crystal & symmetry & system & method & remark & result \\
\hline
pyrite-type palladium diarsenide (100) on a cubic BaMoO$_3$(100) substrate, lattice match 3 & - & - & ML-r2SCAN+rVV10 & this method failed a lab check & work per unit area to separate the interface into two free surfaces 1.3 J m-2 \\
a-Pr$_{0.9}$Zn$_{0.1}$O$_{1.45}$/silicon gate stack & - & - & ML-r2SCAN with hybrid band edges & a learned potential made the glass; this method failed a lab check; 4f levels left out & conduction band offset (barrier for electrons) 1.6 eV \\
YAlSe$_3$ (yttrium aluminum selenide) & No. 160 & yttrium monovacancy (V$_\text{Y}$), at the allowed chemical potentials that minimize its formation energy & ML-r2SCAN+rVV10 with HSE06 band edges & further charges may be stable & E$_{form}$ (E$_F$ at midgap) 1.7 eV \\
glassy N-W-B (12 at.% W and 10 at.% B, balance N) & - & - & ML-r2SCAN & a learned potential made the glass; the modulus is about 15% above a fully relaxed glass's & modulus of elasticity in tension 60 GPa \\
CuSb$_3$ (copper antimonide) & No. 194 & (10-10) facet & ML-r2SCAN & - & E$_{surf}$ 0.3 J m-2 \\
Gd$_2$O$_6$Se & No. 127 & - & ML-HSE06 & - & estimated E$_g$ 4.7 eV \\
Y3Cu2Ga4 & C2/m & - & ML-r2SCAN & - & Drude plasma frequency 3.5 eV \\
Pd8Zn2P & P4/mmm & (101) surface & ML-r2SCAN & - & work function Φ 4.6 eV \\
HfPd$_3$/InAlP$_2$(001) Schottky junction & - & - & ML-r2SCAN with HSE06 band edges & this method failed a lab check & n-type Schottky barrier 1.1 eV \\
(0 0 1)-oriented CoTa$_4$CN surface & No. 100 & - & ML-r2SCAN & - & work function Φ 3.5 eV \\
amorphous In68La20Hf7Bi5 oxide & - & - & ML-r2SCAN+rVV10 & a learned potential made the glass & mass density ρ$_m$ 7.0 g cm⁻³ \\
Sr2CuAl7 & P4mm & - & ML-r2SCAN & - & estimated E$_g$ 0.0 eV \\
GdBiS$_3$ (gadolinium bismuth sulfide) & No. 166 & - & ML-r2SCAN+rVV10 & - & shear modulus 19 GPa \\
TiPSe & No. 71 & - & ML-r2SCAN & - & shear modulus 83 GPa \\
glassy yttrium aluminum tantalum oxide (Al/(Y+Al+Ta) = 0.13, Ta/(Y+Al+Ta) = 0.13) & - & - & ML-r2SCAN+rVV10 & a learned potential made the glass & mass density ρ$_m$ 5.5 g cm⁻³ \\
BaInNbO$_5$ (barium indium niobium oxide) & No. 71 & - & ML-HSE06 & - & estimated E$_g$ 4.0 eV \\
glassy Ge-As-Se-Te (21 at.% As, 18 at.% Se and 14 at.% Te, balance Ge) & - & - & ML-r2SCAN with HSE06's shift & a learned potential made the glass; this method failed a lab check & estimated Tauc gap 0.5 eV \\
Sc4Bi3Se & Cmmm & - & ML-r2SCAN+rVV10 & - & shear modulus 42 GPa \\
bcc chromium(110) on a M-LiTa$_3$O$_8$(110) substrate & - & - & ML-r2SCAN+rVV10 & this method failed a lab check & work per unit area to separate the interface into two free surfaces 1.9 J m-2 \\
amorphous Ge46As19Te31S4 & - & - & ML-r2SCAN+D3 & a learned potential made the glass & estimated energy gap excluding band tails 1.1 eV \\
monoclinic strontium metasilicate (10-1) on a cubic calcium selenide (100) substrate & - & - & ML-r2SCAN+rVV10 with HSE06 band edges & - & band offset VBM(SrSiO$_3$) − VBM(CaSe) -3.2 eV \\
Hf7TiMn2C4 & Cmcm & (001) surface & ML-PBEsol & - & E$_{surf}$ 2.1 J m-2 \\
CoGa/aluminum nitride (000-1) Schottky junction & - & - & ML-r2SCAN with HSE06 band edges & this method failed a lab check & n-type Schottky barrier 2.3 eV \\
La$_2$FeCo$_2$ intermetallic & No. 71 & (1 0 0) facet & ML-r2SCAN & - & work function Φ 2.5 eV \\